Estimates, from a fitted model

# ML-estimated elastic stiffness c_44 [GPa]; ML-estimated shear modulus G [gigapascals]; ML-estimated bulk modulus [GPa]; ML-estimated melting point [K]; ML-estimated coefficient of linear thermal expansion [10⁻⁶ K⁻¹]
CoO4Sc2 | 90 74 184 2392 8
HoIr2B2C | 43.7 75 240 2199 6.1
Pb2Se5Ta3V | 22.1 30 72 1528 11
F2 | 1.66 3.5 4.01 78.0 44
LiCo0.1I0.9 | 12.5 11 20.6 764 45
Al0.8Co6.32W0.8096Mo0.0704 | 156 100 209 1537 11
GaHgNi2 (Fm-3m) | 70 36 145 1155 17
BaLa4 | 15.3 12 19.5 1120 11